Estimates, from a fitted model

Columns: ML-estimated direct gap E_g^d [electronvolts]; ML-estimated Debye temperature [kelvins]
Cs$_3$Sb$_9$Ir$_4$S$_{32}$ 1.99, 205
BiAg$_3$S$_3$ 1.70, 134
Rb4AgBiI2Br6 2.79, 126
CrSiO₃ 3.16, 584
Bi$_4$SrO$_7$ 3.10, 228
AgErBaTe$_3$ 1.56, 174
Ge$_{0.94}$Sn$_{0.06}$S 1.54, 263
Pb0.75Ge0.25O 2.82, 201
NbBiSr$_2$O$_6$ (space group R$\bar{3}$) 3.27, 352
RuMn$_2$O$_4$ 1.11, 402
Ge3P3Ir 1.61, 431
NiBa$_2$S$_3$ 1.28, 259
GdBaBr$_5$ 4.47, 162
Tl2GeS3 2.16, 145
CrScN$_2$ 1.92, 763
Ca3V6CoO17 2.23, 442